Estimates for ideal, clean interfaces

compound & theory & remark & work of separation W_sep [J m⁻²] \\
\hline
AlB2-type YSi2(10-11)/L12 NbIr3(110) interface & surrogate r2SCAN+rVV10 & - & 4.31 \\
orthorhombic NiSi(111)/B2 VTc(110) interface & surrogate r2SCAN+rVV10 & - & 4.88 \\
cubic TiW(111) [bcc (111)]/C15 ZrW2(100) interface & surrogate r2SCAN+rVV10 & - & 5.2 \\
orthorhombic YSi(111)/cubic ZnSe(110) interface & surrogate r2SCAN+rVV10 & this method failed a lab check: work of separation & 0.9 \\
monoclinic TaS3(10-2)/cubic CdTe(100) interface & surrogate r2SCAN+rVV10 & this method failed a lab check: work of separation & 0.22 \\
trigonal Co2AlSi2(11-20)/hexagonal Mg(0001) interface & surrogate r2SCAN+rVV10 & - & 2.11 \\
bcc V(100)/orthorhombic FeAl3Si2(100) interface & surrogate r2SCAN+rVV10 & - & 4.07 \\
perovskite GdGaO3(100)/orthorhombic Rh2S3(001) interface & surrogate r2SCAN+rVV10 & - & 0.96 \\
Pnnm PtGe2(110) on I4/mmm TiGa3(001) & surrogate r2SCAN+rVV10 & - & 2.28 \\
MAX-phase Zr2InN(10-10)/CsCl-type LiTl(100) interface & surrogate r2SCAN+rVV10 & - & 1.23 \\
cubic LuS(100)/orthorhombic Bi2SiO5(100) interface & surrogate r2SCAN+rVV10 & this method failed a lab check: work of separation & 2.86 \\
hexagonal InGaO3(11-20)/rhombohedral CuFeO2(01-12) interface & surrogate r2SCAN+rVV10 & - & 1.23 \\